Estimates, from a fitted model

ML-estimated melting point [K]
Bi$_2$Au 680
NdP$_5$ [No. 191] 1308
Ho$_2$Mg$_2$Sn$_3$O$_{11}$ 2122
Tl$_2$Si(BiS$_3$)$_2$ 896
I2O 479
LiSb 800
Sb$_2$Ir$_3$Se$_2$ 1491
BaCoSe2 1460
Ag2RuCl6 [C2/m] 642
orthorhombic NdSi2Mo2 [Fddd] 2141
SmYO$_3$ 2478
Co$_3$Bi$_2$BS 1027
NiPtC 1328
La$_2$Ni$_3$Ge$_5$ 1452
BaCo$_2$ 1094
Pd$_{24}$Pt$_{76}$ [No. 225] 1879
PICl$_6$ 306
Eu3B2S6 1362
LaAlS$_3$ [No. 167] 1556
Ba$_3$Sb$_5$ 1310
La$_5$Sn$_3$ 1856
NiZr2Rb4KCl15 946
Sc2Ni 1286
TiPI 1244
NI 346
Mg$_2$CuF$_6$ 1369
NiPtAl 1512
BaGa 1023
Gd$_{0.6}$Y$_{0.4}$S$_{1.01}$O$_{0.015}$ 2335